Calculated results with some random noise added

{"compound": "rhombohedral yttrium oxyfluoride", "system": "Y-vacancy-assisted migration of Y-site Mg, q = -4", "method": "approximate HSE06", "remark": "1 of the search's elastic bands or relaxations gave no result, which could hide a lower path; The guest and the vacancy have formal charges of one sign, so they may repel, and be kept together only by the definition", "migration barrier in the (0 0 1) plane [eV]": 2.86}
{"compound": "3C-silicon carbide", "system": "Si-vacancy-assisted migration of Si-site Bi, q = -1, unpaired electrons: 2", "method": "approximate r2SCAN", "remark": "The final single points moved r2SCAN's barrier by +0.19 eV, so it depends on the k-points, or on which electronic state a run finds; At the lowest form or the saddle a carrier is only weakly bound, and spreads over much of the supercell; In HSE06 the form with 0 unpaired electrons is 0.09 eV lower, and its own barrier is 4.93 eV", "3D migration barrier [eV]": 4.52}
{"compound": "zinc blende indium phosphide", "system": "migration of the Zr interstitial, q = +4", "method": "approximate r2SCAN", "3D migration barrier [eV]": 2.33}
{"compound": "fcc platinum", "system": "Pt-vacancy-assisted migration of Pt-site W", "method": "approximate r2SCAN", "3D migration barrier [eV]": 3.2}
{"compound": "zinc blende gallium antimonide", "system": "migration of the Sn interstitial, q = +2", "method": "approximate r2SCAN", "3D migration barrier [eV]": 1.02}
{"compound": "tetragonal strontium titanate", "system": "migration of the Mo interstitial, q = +6", "method": "approximate r2SCAN", "remark": "In r2SCAN a form with the displaced host atom further from the guest, or the host further rearranged, lies up to 0.1 eV below the lowest compact form", "3D migration barrier [eV]": 3.29}
{"compound": "hexagonal boron nitride", "system": "migration of the C interstitial, q = 0, unpaired electrons: 2", "method": "approximate r2SCAN", "migration barrier in the (0 0 1) plane [eV]": 0.92}
{"compound": "orthorhombic disilicon dinitride oxide", "system": "N-vacancy-assisted migration of N-site F, q = +3", "method": "approximate HSE06", "remark": "r2SCAN's barrier changed by -0.31 eV from the smaller supercell to the larger, so it may not be converged in the cell's size; The guest and the vacancy have formal charges of one sign, so they may repel, and be kept together only by the definition; At the highest saddle the closed shell isn't the lowest electronic state", "ΔEm ([0 1 0] direction) [eV]": 4.25}
{"compound": "La2O3", "space_group": "P-3m1", "system": "Fe migration by the interstitial mechanism, hexagonal, charge +1, unpaired electrons: 3", "method": "approximate HSE06", "migration barrier in the (0 0 1) plane [eV]": 0.58}
{"compound": "MoS2", "space_group": "P63/mmc", "system": "Cu migration by the interstitial mechanism, bulk 2H, charge +1", "method": "approximate r2SCAN", "migration barrier in the (0 0 1) plane [eV]": 0.59}
{"compound": "wurtzite beryllium oxide", "system": "migration of the K interstitial, q = +1", "method": "approximate HSE06", "migration barrier in the (0 0 1) plane [eV]": 1.11}
{"compound": "zinc blende cadmium telluride", "system": "migration of the Be interstitial, q = +2", "method": "approximate r2SCAN", "3D migration barrier [eV]": 0.63}